Machine-learning estimates, not calculations

P63/mmc Be(0001) on Fd-3m MgAl2O4(100) was studied in estimated r²SCAN+rVV10 (remark: this method failed a lab check: work of separation), where its W_sep equals 1.45 J m-2.
Within estimated r²SCAN+rVV10, hexagonal LaZn5(10-10) grown on SiO2(100) (P41212) (remark: this method failed a lab check: work of separation) is found to have a W_sep of 2.86 J m-2.
trigonal Ti6O(10-10) grown on hexagonal Re(10-10) was studied in estimated r²SCAN+rVV10, where its W_sep equals 5.09 J m-2.
Within estimated r²SCAN+rVV10, cubic LaCd(110) grown on C15 LuIr2(100) is found to have a W_sep of 3.17 J m-2.
Within estimated r²SCAN+rVV10, fcc Al(110) grown on hexagonal ScB2(10-11) is found to have a W_sep of 2.6 J m-2.
Within estimated r²SCAN+rVV10, P63/mmc Er(0001) on Cmcm ZrGe2(001) is found to have a W_sep of 2.89 J m-2.
Within estimated r²SCAN+rVV10, hexagonal Be(10-10) grown on trigonal Hf2N2S(01-11) (remark: this method failed a lab check: work of separation) is found to have a W_sep of 1.48 J m-2.
Within estimated r²SCAN+rVV10, bcc W(110) grown on CrB-type TaB(010) is found to have a W_sep of 6.37 J m-2.
I4/mmm NbGa3(101) on P4/mmm TiAl(101) was studied in estimated r²SCAN+rVV10, where its W_sep equals 3.27 J m-2.
Within estimated r²SCAN+rVV10, a film of Os(0001) on B-terminated VB2(0001) (remark: this method has passed no lab check, and failed one on pairs that react) is found to have a W_sep of 4.61 J m-2.
tetragonal PbTiO3(210) grown on cubic CuI(110) was studied in estimated r²SCAN+rVV10, where its W_sep equals 0.53 J m-2.
P-6m2 NbN(10-10) on I-4 ZnIn2Se4(001) was studied in estimated r²SCAN+rVV10 (remark: this method failed a lab check: work of separation), where its W_sep equals 0.59 J m-2.